# Output of a DFT surrogate (not simulated directly)

We ran ML-DFT-r2SCAN on MgZnSi2O6 (C2/c) (at 300 K) and found that its volumetric heat capacity at constant volume is 2.59 MJ/(m³ K).